Estimated by a model fitted to DFT

4H-SiC [P63mc], nearest-neighbor pair of Sc on the C site and a Cl atom occupying a C site | ML-HSE06 | binding energy with the Fermi level at the valence band's top -0.95 eV
monoclinic HfO2, single Co interstitial and one N atom in place of a host O atom side by side | surrogate HSE06 | pair binding energy for a Fermi level at mid-gap 0.94 eV
α-Al2O3 [R-3c], oxygen atom at an interstitial site beside a Na_Al substitution | ML-HSE06 | energy released by the reaction Na_Al(-1) + O_i(0) → Na_Al–O_i(-1) 1.61 eV
wurtzite GaN, nearest-neighbour configuration of Nb at a site normally held by Ga and P on the Ga sublattice | surrogate HSE06 | binding energy (positive if they attract) (Nb_Ga(+1) + P_Ga(+2) → Nb_Ga–P_Ga(+3)) -0.63 eV
diamond-cubic Ge [Fd-3m], extra Ni atom between lattice sites as a nearest neighbour of one K atom in an interstitial position | ML-HSE06 | binding energy in the neutral charge state 0.08 eV
ZB GaAs, Y in place of one Ga atom beside P on the Ga site | estimated HSE06 | energy lowering upon pairing, P_Ga(+2) + Y_Ga(0) → P_Ga–Y_Ga(+2) 0.19 eV
monoclinic Ga2O3, complex of Cl replacing an O atom and interstitial F | ML-predicted HSE06 | binding energy of the complex formed via Cl_O(+1) + F_i(+1) → Cl_O–F_i(+2) 0.04 eV
α-quartz SiO2 [P3221], Sn on Si's site next to Sn on Si's site | ML-predicted HSE06 | binding energy (attraction positive) for Sn_Si(-1) + Sn_Si(0) → Sn_Si–Sn_Si(-1) 0.13 eV
wurtzite AlN [P63mc], Be on Al's site next to interstitial Cl | ML-predicted HSE06 | binding energy (attraction positive) for Be_Al(0) + Cl_i(+1) → Be_Al–Cl_i(+1) 1.27 eV
wurtzite ZnO [P63mc], Ga atom occupying a Zn site next to K substituting for Zn | ML-estimated HSE06 | binding energy of the neutral pair 3.1 eV
silicon, complex of a K_i interstitial and a Mn interstitial | ML-predicted HSE06 | binding energy (positive if they attract) (between neutral defects) 0.39 eV
monoclinic ZrO2, Cu at an interstitial site and one Ta atom in place of a host Zr atom side by side | ML-predicted HSE06 | complex binding energy for total charge +3 -0.28 eV